# Predictions of a model fitted to DFT (not calculations)

Calculations on Pt2Ge3 [C2] with ML-DFT-r2SCAN yield an E_f of -0.33 eV per atom.

Calculations on Ta5B6(010) on a NbB(010) substrate with ML-r2SCAN+rVV10 (remark: this method failed a lab check) yield a work of interfacial separation of 6.44 J/m2.

With ML-DFT-r2SCAN, we obtain for Sc2RuGa8 [P4/mmm] an unscreened plasma frequency of 4.90 eV.

Calculations on amorphous Sb55Se25Te20 with ML-r2SCAN+rVV10 (remark: a learned potential made the glass) yield a mass density (ρ) of 5.76 g/cm3.

With ML-DFT-r2SCAN, we obtain for AlV2Cr6Ga2Ir18 [Amm2] an unscreened plasma frequency of 2.66 eV.

With ML-DFT-HSE06, we obtain for Cd6PtO8 [Fm-3m] a predicted Eg of 1.53 eV.

Calculations on I41/amd Mg2NF(101) on C2/c V2Se9(110) with ML-r2SCAN+rVV10 with HSE06 band edges yield a VBO (Mg2NF relative to V2Se9) of -0.41 eV.

With ML-r2SCAN+rVV10, we obtain for the (131) surface of Ca2Au2Ba [Cmmm] a work function Φ of 2.73 eV.

With ML-HSE06 + SOC, we obtain for the Al0.4375Ga0.5625As0.625P0.375/In0.375Al0.25Ga0.375As0.125P0.875 heterojunction on Al0.6875Ga0.3125As(001) (remark: this method failed a lab check) a VBO (Al0.4375Ga0.5625As0.625P0.375 relative to In0.375Al0.25Ga0.375As0.125P0.875) of 0.17 eV.

Calculations on Cl on S's site in As2S3 [P-1] with ML-r2SCAN+rVV10 with HSE06 band edges (remark: further charges may be stable) yield a (+1/0) donor level above the valence band of 1.10 eV.

With ML-DFT-r2SCAN, we obtain for Ge7Si [R3m] a high-frequency dielectric constant ε∞ (r2SCAN) of 15.7.

Calculations on a film of TaN(10-10) (P-6m2) on Mg2Sn(111) with ML-r2SCAN+rVV10 with HSE06 band edges (remark: this method failed a lab check) yield an n-type Schottky barrier of 0.37 eV.

With ML-r2SCAN, averaged at 300 K, we obtain for AgZnGaSe3 [Cc] a direction-averaged hole mass of 0.69 mₑ.

Calculations on Tm2RhGa2 [R3m] with ML-DFT-r2SCAN yield a shear modulus of elasticity of 40.9 GPa.

Calculations on a film of HfH2(101) on SiO2(001) (I-42d), coincidence cell 3 with ML-r2SCAN+rVV10 with HSE06 band edges (remark: this method failed a lab check) yield an n-type Schottky barrier of 2.95 eV.

With ML-DFT-r2SCAN, we obtain for BaNi3Ge2 [P63/mmc] an intrinsic resistivity at 300 K of 17.4 micro-ohm cm.